Estimates for ideal, clean interfaces

Crystal  Method  Remark  Result
orthorhombic LaRh(010)/tetragonal W2B(211) interface  ML-predicted r²SCAN+rVV10  -  ideal work of separation (W_sep) 2.83 J/m²
bcc Nb(110)/hexagonal BaAgSb(0001) interface  ML-predicted r²SCAN+rVV10  this method failed a lab check: work of separation  ideal work of separation (W_sep) 0.62 J/m²
Fd-3m YRh2(100) on C2/m NbSb2(10-1)  ML-predicted r²SCAN+rVV10  -  ideal work of separation (W_sep) 2.34 J/m²
orthorhombic Pd7Se4(010)/orthorhombic VB(001) interface  ML-predicted r²SCAN+rVV10  -  ideal work of separation (W_sep) 3.83 J/m²
Ibam V6Si5(110) on Pm-3m FeNi3(111)  ML-predicted r²SCAN+rVV10  -  ideal work of separation (W_sep) 4.71 J/m²
cubic LaAlO3(110)/orthorhombic Sb2S3(101) interface  ML-predicted r²SCAN+rVV10  -  ideal work of separation (W_sep) 0.74 J/m²
η′-Cu6Sn5(001)/cubic LaMg(110) interface  ML-predicted r²SCAN+rVV10  -  ideal work of separation (W_sep) 2.21 J/m²
cubic Fe4N(100)/c-BN(110) interface  ML-predicted r²SCAN+rVV10  this method failed a lab check: work of separation  ideal work of separation (W_sep) 3.12 J/m²
tetragonal Sr2TiO4(001)/tetragonal BaTe2(101) interface  ML-predicted r²SCAN+rVV10  -  ideal work of separation (W_sep) 0.49 J/m²
tetragonal Ni3P(101)/hexagonal Zr(0001) interface  ML-predicted r²SCAN+rVV10  -  ideal work of separation (W_sep) 4.34 J/m²
CsCl-type NdHg(100)/rhombohedral Y2C(0001) interface  ML-predicted r²SCAN+rVV10  -  ideal work of separation (W_sep) 2.11 J/m²
L10 NbIr(101)/monoclinic Ga2O3(100) interface  ML-predicted r²SCAN+rVV10  this method failed a lab check: work of separation  ideal work of separation (W_sep) 1.97 J/m²
AuCu3-type TmIn3(110)/monoclinic TaTe2(20-1) interface  ML-predicted r²SCAN+rVV10  -  ideal work of separation (W_sep) 1.08 J/m²
scheelite-type HfGeO4(001)/fluorite ThO2(111) interface  ML-predicted r²SCAN+rVV10  -  ideal work of separation (W_sep) 1.76 J/m²
bcc Ta(111)/tetragonal K2PdCl4(100) interface  ML-predicted r²SCAN+rVV10  this method failed a lab check: work of separation  ideal work of separation (W_sep) 1.5 J/m²
I41/amd YSi2(001) on Fm-3m KF(100)  ML-predicted r²SCAN+rVV10  this method failed a lab check: work of separation  ideal work of separation (W_sep) 0.28 J/m²
cubic FeCo(110)/orthorhombic LaOS(201) interface  ML-predicted r²SCAN+rVV10  this method failed a lab check: work of separation  ideal work of separation (W_sep) 1.76 J/m²
cubic LuRh2(110)/orthorhombic Pd2B(101) interface  ML-predicted r²SCAN+rVV10  -  ideal work of separation (W_sep) 3.68 J/m²
P-4m2 AlInAs2(001) [zincblende (100)] on Pnma Sr2Sn(001)  ML-predicted r²SCAN+rVV10  -  ideal work of separation (W_sep) 1.27 J/m²
orthorhombic IrGe(011)/monoclinic Sc2Si2O7(010) interface  ML-predicted r²SCAN+rVV10  this method failed a lab check: work of separation  ideal work of separation (W_sep) 1.01 J/m²
Zn(0001) coating on anti-CdI2-type Nb2C(01−12)  ML-predicted r²SCAN+rVV10  this method has passed no lab check, and failed one on pairs that react  separation work 2.85 J/m²
tetragonal CuAu(101)/orthorhombic BaGeO3(001) interface  ML-predicted r²SCAN+rVV10  this method failed a lab check: work of separation  ideal work of separation (W_sep) 0.88 J/m²
cubic LaRh2(111)/tetragonal CoPt(100) interface  ML-predicted r²SCAN+rVV10  -  ideal work of separation (W_sep) 3.37 J/m²
rhombohedral MgAl2Se4(0001)/tetragonal TeO2(110) interface  ML-predicted r²SCAN+rVV10  -  ideal work of separation (W_sep) 0.18 J/m²